Machine-learning estimates, not calculations

trigonal TiSe₂(0001) on tetragonal TaBO₄(100) / ML-r²SCAN+rVV10 (remark: this method failed a lab check: work of separation) / work of separation: 0.3 J/m²
tetragonal TaRu(110) on orthorhombic TaNi₃(100) / ML-r²SCAN+rVV10 / work of separation: 5.2 J/m²
cubic CoSi₂(111) on cubic Li(111) / ML-r²SCAN+rVV10 / work of separation: 2.4 J/m²
cubic Pb(110) on rhombohedral BaNiF₆(101̄0) / ML-r²SCAN+rVV10 (remark: this method failed a lab check: work of separation) / work of separation: 1.6 J/m²
cubic HfO₂(111) on SiC(100) (F4̄3m) / ML-r²SCAN+rVV10 / work of separation: 3.1 J/m²
Im-3m Mo(100) on P41212 Ti5Si4(001) / ML-r²SCAN+rVV10 / work of separation: 5 J/m²
hexagonal Mg(101̄0) on hexagonal GaN(112̄0) / ML-r²SCAN+rVV10 (remark: this method failed a lab check: work of separation) / work of separation: 1.7 J/m²
P6/mmm AlB2(0001) on F-43m ZnS(111)B / ML-r²SCAN+rVV10 (remark: this method failed a lab check: work of separation) / work of separation: 0.8 J/m²
cubic TiN(100) on hexagonal CaAgP(101̄0) / ML-r²SCAN+rVV10 (remark: this method failed a lab check: work of separation) / work of separation: 1.1 J/m²
Fm-3m ZrN(100) on R3m MoS2(0001) / ML-r²SCAN+rVV10 (remark: this method failed a lab check: work of separation) / work of separation: 1.1 J/m²
triclinic HfZrO₄(001) [baddeleyite (001)] on orthorhombic CsCuO(100) / ML-r²SCAN+rVV10 / work of separation: 1.1 J/m²
hexagonal BaAg₅(112̄1) on monoclinic Nb₂Se(100) / ML-r²SCAN+rVV10 / work of separation: 1.4 J/m²